Machine-learning estimates, not calculations

At the ML-predicted hybrid DFT (HSE06) level, a substitutional W impurity at the In site paired with an interstitial Cr atom (W_In–Crᵢ) in bixbyite In₂O₃ (Ia3̄, No. 206) shows a binding energy of the complex (> 0 is attractive) for neutral pair from neutral constituents of 0.94 eV.
At the estimated hybrid DFT (HSE06) level, a substitutional Ta impurity at the Hf site paired with a substitutional Ti impurity at the Hf site (Ta_Hf–Ti_Hf) in baddeleyite-type HfO₂ shows a binding energy of the complex (> 0 is attractive) for Ta_Hf⁺¹ + Ti_Hf⁺¹ ⇌ (Ta_Hf-Ti_Hf)⁺² of -0.12 eV.